Estimates, from a fitted model

Columns: ML-estimated Debye temperature [K]; ML-estimated bulk modulus K [GPa]
LaCr$_6$Ge$_6$ | 447 115
La$_3$Zr$_4$Ge$_4$ | 294 80
SrMo$_2$ [Fd$\bar{3}$m] | 234 104
C$_9$H$_9$Cl$_{0.2}$N$_{0.8}$S$_3$ | 248 11.5
NaAlGe$_2$O$_6$ | 579 115
Au$_{0.38}$Pd$_{0.62}$Te$_2$ | 188 58
CeRu₂Al₂C | 353 147
TaCu$_2$ | 333 180
Na$_2$Zn$_3$In$_2$ | 254 41.5
La$_{0.97}$Bi$_{0.03}$AgSb$_2$ | 256 71
LuCo$_6$Ge$_6$ | 458 169
LaCuP | 340 91
LaH3Ru4O12 | 481 179
La7Co3 | 155 31.4
LaNi$_2$P$_{1.07}$Ge$_{0.93}$ | 376 122
Al9CdCo2 | 458 100
Ba4GeSe6 | 193 34.7
ZnAgAs | 230 75
ZnO12I2N4 | 221 19.2
Ho$_5$Ni$_2$Sn | 214 64
Sr$_3$Sb$_2$ | 198 34.6
Tl$_2$NbS$_{15}$ | 182 15.9
TmAl$_9$Rh$_3$ | 461 130
LaNi$_4$Ge$_{12}$ | 329 110